# Properties predicted by machine learning for known or invented materials (not first-principles results)

Task: estimate the ML-r2SCAN with hybrid band edges result for the P0.7Ba0.3O2.05/GaN interface (remark: a learned potential made the glass; this method failed a lab check).
Answer: CBM of the insulator relative to the semiconductor 3.82 eV

Q: What does ML-r2SCAN with hybrid band edges give for the Al0.9Hf0.1O1.55/GaP interface (remark: a learned potential made the glass; this method failed a lab check)?
A: The CBM of the insulator relative to the semiconductor is 1.84 eV.

Q: What does ML-r2SCAN with hybrid band edges give for amorphous N0.6Y0.4O2.1 on 4H-SiC (remark: a learned potential made the glass; this method failed a lab check)?
A: The CBM of the insulator relative to the semiconductor is 0.98 eV.

Task: estimate the ML-r2SCAN with hybrid band edges result for the Al0.9Tm0.1O1.5/Si interface (remark: a learned potential made the glass; this method failed a lab check; 4f levels left out).
Answer: CBM of the insulator relative to the semiconductor 1.59 eV

Q: What does ML-r2SCAN with hybrid band edges give for amorphous Nb0.7Ti0.3O2.35 on 4H-SiC (remark: a learned potential made the glass; this method failed a lab check)?
A: The CBM of the insulator relative to the semiconductor is -0.22 eV.

Q: What does ML-r2SCAN with hybrid band edges give for the Ta2Ti2O9/WS2 monolayer interface (remark: a learned potential made the glass; this method failed a lab check)?
A: The CBM of the insulator relative to the semiconductor is 0.33 eV.

Task: estimate the ML-r2SCAN with hybrid band edges result for the NdO1.09P0.27/4H-SiC interface (remark: a learned potential made the glass; this method failed a lab check; 4f levels left out).
Answer: CBM of the insulator relative to the semiconductor -0.15 eV

Task: estimate the ML-r2SCAN with hybrid band edges result for amorphous DyPrO3 on GaN (remark: a learned potential made the glass; this method failed a lab check; 4f levels left out).
Answer: CBM of the insulator relative to the semiconductor 1.38 eV

Task: estimate the ML-r2SCAN with hybrid band edges result for the Ti0.6Si0.4O2/GaN interface (remark: a learned potential made the glass; this method failed a lab check).
Answer: CBM of the insulator relative to the semiconductor 1.42 eV

Q: What does ML-r2SCAN with hybrid band edges give for amorphous Y0.6Al0.4O1.5 on InAs (remark: a learned potential made the glass; this method failed a lab check)?
A: The CBM of the insulator relative to the semiconductor is 3.42 eV.

Q: What does ML-r2SCAN with hybrid band edges give for the Zn0.7Sc0.3O1.15/InAs interface (remark: a learned potential made the glass; this method failed a lab check)?
A: The CBM of the insulator relative to the semiconductor is 1.73 eV.

Q: What does ML-r2SCAN with hybrid band edges give for the La0.6B0.4O1.5/WSe2 monolayer interface (remark: a learned potential made the glass; this method failed a lab check)?
A: The CBM of the insulator relative to the semiconductor is 3.00 eV.

Q: What does ML-r2SCAN with hybrid band edges give for the Y0.5Si0.5N1.17/3C-SiC interface (remark: a learned potential made the glass; this method failed a lab check)?
A: The CBM of the insulator relative to the semiconductor is 1.84 eV.

Q: What does ML-r2SCAN with hybrid band edges give for the AlBS3/InGaAs2 interface (remark: a learned potential made the glass; this method failed a lab check)?
A: The CBM of the insulator relative to the semiconductor is 2.81 eV.

Task: estimate the ML-r2SCAN with hybrid band edges result for the BYO3/Ge interface (remark: a learned potential made the glass; this method failed a lab check).
Answer: CBM of the insulator relative to the semiconductor 3.43 eV

Q: What does ML-r2SCAN with hybrid band edges give for the Be0.9Sn0.1O1.1/4H-SiC interface (remark: a learned potential made the glass; this method failed a lab check)?
A: The CBM of the insulator relative to the semiconductor is 0.60 eV.